Q: What does ML-HSE give for a substitutional zirconium impurity at the lanthanum site (Zr_{La}) in AgLa2RbS4 (Cmcm, orthorhombic) (remark: further charges may be stable)?
A: The transition level above valence band (+1/0) is 2.03 eV.

Task: estimate the ML-r2SCAN with HSE06 band edges result for O on P's site in BeP2 (C2/c) (remark: further charges may be stable).
Answer: transition level above valence band (+1/0) 0.33 eV

Task: estimate the ML-DD-RSH-CAM result for a rubidium vacancy (V_{Rb}) in ThRb3F7 (Cm, monoclinic) (remark: further charges may be stable).
Answer: transition level above valence band (+1/0) 2.43 eV

Task: estimate the ML-r2SCAN with HSE06 band edges result for a substitutional aluminum impurity at the zinc site (Al_{Zn}) in Zn5Se4S (R3m, rhombohedral) (remark: further charges may be stable).
Answer: transition level above valence band (+1/0) 2.43 eV

Q: What does ML-HSE give for a substitutional zirconium impurity at the erbium site (Zr_{Er}) in elpasolite ErNaCs2Cl6 (remark: further charges may be stable; 4f levels left out)?
A: The transition level above valence band (+1/0) is 4.13 eV.

Q: What does ML-HSE give for interstitial Rb in Rb3SmSb2 (Ibam) (remark: further charges may be stable; 4f levels left out)?
A: The transition level above valence band (+1/0) is 1.44 eV.

Task: estimate the ML-r2SCAN with HSE06 band edges result for a substitutional chlorine impurity at the oxygen site (Cl_{O}) in MoSrO4 (I41/a, tetragonal) (remark: further charges may be stable).
Answer: transition level above valence band (+1/0) 3.49 eV

Task: estimate the ML-DD-RSH-CAM result for a substitutional chlorine impurity at the oxygen site (Cl_{O}) in Zn2BaSi2O7 (Cmcm, orthorhombic) (remark: further charges may be stable).
Answer: transition level above valence band (+1/0) 6.68 eV

Q: What does ML-HSE give for a substitutional magnesium impurity at the yttrium site (Mg_{Y}) in TlYO3 (R-3c, rhombohedral) (remark: further charges may be stable)?
A: The transition level above valence band (+1/0) is 0.53 eV.

Q: What does ML-r2SCAN with HSE06 band edges give for N vacancy in ZnGeN2 (I-42d) (remark: further charges may be stable)?
A: The transition level above valence band (+1/0) is 2.57 eV.

Q: What does ML-DD-RSH-CAM give for P on In's site in CdInAsS (R3m) (remark: further charges may be stable)?
A: The transition level above valence band (+1/0) is 1.00 eV.

Q: What does ML-HSE give for a substitutional fluorine impurity at the oxygen site (F_{O}) in TiZrPb2O6 (P4mm, tetragonal) (remark: further charges may be stable)?
A: The transition level above valence band (+1/0) is 2.85 eV.